Approximate values from a learned model for real and hypothetical materials

## Cu3AlAs2 [P-4m2]
ML-r²SCAN results
estimated band gap: 0.00 eV